According to ML-r2SCAN, a pair of Sr_Nb and Nb_Sr antisite defects in Sr3Nb5O15 in #123 (charge: 0) has an energy to exchange two nearby atoms of 4.0 eV.

According to ML-r2SCAN, Ba2CdGa7 in #115 has a formation energy of -0.5 eV per atom.

According to ML-r2SCAN with HSE06 band edges, PdSn/Si(111), with Al segregation (remark: this method failed a lab check) has an electron barrier of 0.7 eV.

According to ML-r2SCAN with HSE06's shift, Si0.71Zr0.2B0.09O0.69N0.84 glass (remark: a learned potential made the glass; this method failed a lab check) has an estimated Tauc gap of 3.7 eV.

At the ML-r2SCAN level, Co2P/GaSb(001) shows an interface energy of 1.2 J/m².

According to ML-r2SCAN+rVV10, (SnO2)0.62(GeO2)0.203(Ga2O3)0.07(ZnO)0.107 glass (remark: a learned potential made the glass) has a density of 6.0 g/cm³.

According to ML-r2SCAN+rVV10, CsBiTe2 in P-3m1 has a bulk modulus of 28 GPa.

At the ML-HSE06 level, a Pm substitutional on Ba in palmierite-type barium orthovanadate (remark: further charges may be stable; 4f levels left out) shows a transition level above valence band (+1/0) of 4.3 eV.

According to ML-r2SCAN+rVV10, R-3 Mo3Te4(11-20) on top of Im-3m Fe(110) (remark: this method failed a lab check) has a work of separation of 2.0 J/m².

At the ML-HSE06 with spin–orbit coupling level, the In0.75Ga0.25As0.9375Sb0.0625–InAs heterointerface, coherently strained to (001)-oriented InP (remark: this method failed a lab check) shows an electron barrier from the first layer into the second of 0.0 eV.

According to ML-r2SCAN, a neutral Sc-site vacancy in ScPSb in #62 (under scandium-rich conditions) has a formation energy of 4.4 eV.

At the ML-r2SCAN level, amorphous Fe76Sr10P10B4 (remark: a learned potential made the glass) shows a density of 6.3 g/cm³.